# Learned estimates of DFT results (not calculations)

[ML-r2SCAN+rVV10] Nb2CaSe2S4 in C2/m, no. 12, calculated at 300 K: wavenumber below which vibrational modes carry 90% of the heat current = 123 cm⁻¹
[ML-r²SCAN] AgScO2 in R-3m, no. 166, calculated at 300 K: wavenumber below which vibrational modes carry 90% of the heat current = 282 cm⁻¹
[ML-r2SCAN+U] MnAs2O6 in P-31m, no. 162, calculated at 300 K: wavenumber below which vibrational modes carry 90% of the heat current = 304 cm⁻¹
[ML-r²SCAN] La2Hg2O5 in P4_2/m, no. 84, calculated at 300 K: wavenumber below which vibrational modes carry 90% of the heat current = 117 cm⁻¹
[ML-r2SCAN+U] Zn2Ga3RhO8 in R-3m, at 300 K: wavenumber below which vibrational modes carry 90% of the heat current = 176 cm⁻¹
[ML-r2SCAN+rVV10] Ag2CdSiTe3S in Cm, no. 8, calculated at 300 K: wavenumber below which vibrational modes carry 90% of the heat current = 71.1 cm⁻¹
[ML-r²SCAN] Y2Sc4Si6O21 in C2, at 300 K: wavenumber below which vibrational modes carry 90% of the heat current = 219 cm⁻¹
[ML-r2SCAN+U] FeGd4O7 in P2_1/m, no. 11, calculated at 300 K: wavenumber below which vibrational modes carry 90% of the heat current = 217 cm⁻¹
[ML-r²SCAN] Mg3CuTiO6 in C2/c, no. 15, calculated at 300 K: wavenumber below which vibrational modes carry 90% of the heat current = 253 cm⁻¹
[ML-r²SCAN] Ra2NbWN5 in Cmc2_1, no. 36, calculated at 300 K: wavenumber below which vibrational modes carry 90% of the heat current = 192 cm⁻¹
[ML-r²SCAN] Gd4PdO7 in Fddd, at 300 K: wavenumber below which vibrational modes carry 90% of the heat current = 205 cm⁻¹
[ML-r²SCAN] Dy3YO6 in R-3, no. 148, calculated at 300 K: wavenumber below which vibrational modes carry 90% of the heat current = 116 cm⁻¹
[ML-r2SCAN+U] SnTaO(PO4) in Pnma, no. 62, calculated at 300 K: wavenumber below which vibrational modes carry 90% of the heat current = 358 cm⁻¹
[ML-r²SCAN] AmSb5O12 in R-3m, no. 166, calculated at 300 K: wavenumber below which vibrational modes carry 90% of the heat current = 230 cm⁻¹
[ML-r2SCAN+U] Bi2NiO5 in Cc, no. 9, calculated at 300 K: wavenumber below which vibrational modes carry 90% of the heat current = 134 cm⁻¹
[ML-r²SCAN] Ac2GeO5 in Pnma, no. 62, calculated at 300 K: wavenumber below which vibrational modes carry 90% of the heat current = 175 cm⁻¹
[ML-r²SCAN] HfTi3Hg4O12 in C2/c, at 300 K: wavenumber below which vibrational modes carry 90% of the heat current = 281 cm⁻¹
[ML-r²SCAN] Ba2Bi2O5 in P2_1/c, no. 14, calculated at 300 K: wavenumber below which vibrational modes carry 90% of the heat current = 293 cm⁻¹
[ML-r2SCAN+rVV10] As2OTe2 in P1, no. 1, calculated at 300 K: wavenumber below which vibrational modes carry 90% of the heat current = 132 cm⁻¹
[ML-r²SCAN] HgCa3O4 in Pmn2_1, no. 31, calculated at 300 K: wavenumber below which vibrational modes carry 90% of the heat current = 214 cm⁻¹
[ML-r²SCAN] AgCo4InSe8 in F-43m, at 300 K: wavenumber below which vibrational modes carry 90% of the heat current = 113 cm⁻¹
[ML-r2SCAN+U] PbFe3(PO4)(RuO4)(OH)6 in R3m, no. 160, calculated at 300 K: wavenumber below which vibrational modes carry 90% of the heat current = 297 cm⁻¹
[ML-r2SCAN+U] Nd3Cd8BiF20 in P4/ncc, no. 130, calculated at 300 K: wavenumber below which vibrational modes carry 90% of the heat current = 133 cm⁻¹
[ML-r2SCAN+U] SrAs2SnO6 in R3, no. 146, calculated at 300 K: wavenumber below which vibrational modes carry 90% of the heat current = 122 cm⁻¹